Machine-learning estimates, not calculations

* ThRh3(100) [Pm-3m] on top of Pd3Sn(110) [Pm-3m]: ML-predicted r2SCAN+rVV10 work of separation (WoS) 3.8 J/m^2